Learned estimates of DFT results for real and hypothetical materials (not first-principles results):

According to ML-r2SCAN+SOC, RaSiGePbO6 (Cmcm) has a r2SCAN E_g w/ SOC of 3.71 eV.